Output of a DFT surrogate (not calculations)

When the (1 1 -1) face of In2PSr8 in C2/m is calculated with an ML model of the study of adsorption in HSE06 (starting from r2SCAN's structures), the energy of adsorption of OH from the Heyd–Scuseria–Ernzerhof (HSE06) functional is -2.36 eV.